Estimates for ideal, clean interfaces

I4/mmm Gd2BiO2(001) on I4/mmm TiAl3(001); ML-r2SCAN+rVV10; work of separation 3.06 J/m²
LaTe(100) grown on FeNi(100); ML-r2SCAN+rVV10; work of separation 2.01 J/m²
ScPd3(111) grown on Al(100); ML-r2SCAN+rVV10; work of separation 3.49 J/m²
Ti6Ge5(010) grown on SiS2(010); ML-r2SCAN+rVV10 (remark: this method failed a lab check: work of separation); work of separation 0.44 J/m²
InNbO4(11-1) grown on InOF(011); ML-r2SCAN+rVV10; work of separation 1.66 J/m²
AlNbO4(20-1) grown on Zn2PN3(100); ML-r2SCAN+rVV10; work of separation 1.01 J/m²
MoP2(021) grown on cubic NbN(100); ML-r2SCAN+rVV10; work of separation 1.88 J/m²
Fd-3m Si(110) on P6/mmm Li3N(10-10); ML-r2SCAN+rVV10; work of separation 1.82 J/m²
ZrGe(001) grown on ZrPtGe(001); ML-r2SCAN+rVV10; work of separation 2.94 J/m²
YB2(10-10) grown on RbTmS2(0001); ML-r2SCAN+rVV10 (remark: this method failed a lab check: work of separation); work of separation 0.65 J/m²
cubic HfO2(110) grown on trigonal La2O3(0001); ML-r2SCAN+rVV10; work of separation 2.04 J/m²
Pt(111) grown on cubic CuI(111)A; ML-r2SCAN+rVV10 (remark: this method failed a lab check: work of separation); work of separation 1.31 J/m²
Pd4S(100) grown on CaGa2As2(10-14); ML-r2SCAN+rVV10 (remark: this method failed a lab check: work of separation); work of separation 2.12 J/m²
Pm-3m Rb3AuO(110) on Pbam Bi2Al4O9(010); ML-r2SCAN+rVV10; work of separation 1.21 J/m²
Mg3BN3(10-10) grown on MgI2(0001); ML-r2SCAN+rVV10; work of separation 0.25 J/m²
Cu3TaTe4(110) grown on ZrCoBi(110); ML-r2SCAN+rVV10; work of separation 1.18 J/m²